Machine-learning estimates, not calculations

AgCl (100) grown on CaHBr (001) was studied in ML-predicted r²SCAN+rVV10, where its work of separation equals 0.45 J/m².

Within ML-predicted r²SCAN+rVV10, TaSi2 (10-11) grown on PbTe (111) (remark: this method failed a lab check: work of separation) is found to have a work of separation of 0.94 J/m².

Within ML-predicted r²SCAN+rVV10, Ru5Si3 (010) grown on RbLuSe2 (0001) (remark: this method failed a lab check: work of separation) is found to have a work of separation of 0.51 J/m².

Within ML-predicted r²SCAN+rVV10, TiRe (100) grown on Zr3Te (100) is found to have a work of separation of 4.39 J/m².